cubic Rh₃Hg₂P in P4₁32, cubic / ML-r2SCAN (remark: without LO-TO splitting) / highest optical phonon frequency at Γ 378 1/cm
Mg4Al6O12Te in I-43m / ML-r2SCAN (remark: without LO-TO splitting) / highest optical phonon frequency at Γ 860 1/cm
InSn2Se4 in I-42d / ML-r²SCAN+rVV10 (remark: without LO-TO splitting) / highest optical phonon frequency at Γ 199 1/cm
Mn6Ge4BP7Pd2 in P4mm / ML-r2SCAN (remark: without LO-TO splitting) / highest optical phonon frequency at Γ 579 1/cm